Estimates for ideal, clean interfaces

We ran surrogate r²SCAN+rVV10 on the orthorhombic CaCl<sub>2</sub>(010)/monoclinic Al<sub>2</sub>Ge<sub>2</sub>O<sub>7</sub>(11-1) interface and found that its work of separation is 0.57 J/m².
When Ce(111)/Ti-terminated Ti<sub>2</sub>AlN(0001) is calculated with surrogate r²SCAN+rVV10 (remark: this method has passed no lab check, and failed one on pairs that react), the work of separation is 3.06 J/m².
We ran surrogate r²SCAN+rVV10 on the cubic LaPt<sub>2</sub>(110)/antifluorite Mg<sub>2</sub>Si(110) interface (remark: this method failed a lab check: work of separation) and found that its work of separation is 2.32 J/m².
We ran surrogate r²SCAN+rVV10 on the cubic HfW<sub>2</sub>(111)/trigonal Co<sub>2</sub>AlSi<sub>2</sub>(0001) interface and found that its work of separation is 4.45 J/m².
We ran surrogate r²SCAN+rVV10 on Pm-3m LaZn(110) on P6/mmm YB2(10-10) and found that its work of separation is 3.83 J/m².
When the hexagonal Nb<sub>5</sub>N<sub>6</sub>(10-10)/tetragonal TiAl<sub>3</sub>(101) interface is calculated with surrogate r²SCAN+rVV10, the work of separation is 3.56 J/m².
When the orthorhombic HfSi<sub>2</sub>(001)/δ-Ni<sub>2</sub>Si(001) interface is calculated with surrogate r²SCAN+rVV10, the work of separation is 3.83 J/m².
We ran surrogate r²SCAN+rVV10 on I4/mmm Y2BiO2(001) on Pm-3m NbRh3(100) and found that its work of separation is 3.46 J/m².
We ran surrogate r²SCAN+rVV10 on the SiO<sub>2</sub>(100) (P4<sub>1</sub>2<sub>1</sub>2)/orthorhombic SnS(100) interface and found that its work of separation is 1.18 J/m².
When Fd-3m LaRh2(111) on P-3m1 MgO2H2(0001) is calculated with surrogate r²SCAN+rVV10 (remark: this method failed a lab check: work of separation), the work of separation is 1.14 J/m².
We ran surrogate r²SCAN+rVV10 on the C15 NdPt<sub>2</sub>(110)/cubic La<sub>2</sub>Hf<sub>2</sub>O<sub>7</sub>(110) interface (remark: this method failed a lab check: work of separation) and found that its work of separation is 1.33 J/m².
We ran surrogate r²SCAN+rVV10 on the L12 ScRh<sub>3</sub>(100)/tetragonal CuAlS<sub>2</sub>(110) interface (remark: this method failed a lab check: work of separation) and found that its work of separation is 2.2 J/m².
When Al(001)/CaTiO<sub>3</sub>(100) is calculated with surrogate r²SCAN+rVV10 (remark: this method failed a lab check: a work of adhesion's change between two substrates), the work of separation is 1.12 J/m².
When the orthorhombic TiGe<sub>2</sub>(001)/orthorhombic Si<sub>2</sub>N<sub>2</sub>O(010) interface is calculated with surrogate r²SCAN+rVV10 (remark: this method failed a lab check: work of separation), the work of separation is 2.05 J/m².
When the tetragonal TiAl(110)/antiperovskite Ti<sub>3</sub>AlN(100) interface is calculated with surrogate r²SCAN+rVV10, the work of separation is 4.2 J/m².
We ran surrogate r²SCAN+rVV10 on Ni3B(001) on RbLaS2(10-11) (remark: this method failed a lab check: work of separation) and found that its work of separation is 1.37 J/m².